Surrogate-model predictions

crystal; functional; remark; interfacial work of separation [J/m2]
Ti3Al(0001) (P6_3/mmc)/MgPdF6(0001) (R-3); surrogate r2SCAN+rVV10; this method failed a lab check: work of separation; 7.8